Calculated results with some random noise added

Q: What does approximate HSE06 give for N substituting for O paired with substitutional Sr on the Hf site at nearest-neighbour distance in o-HfO2 [Pca21]?
A: The binding energy of the pair in charge state +1 is 1.55 eV.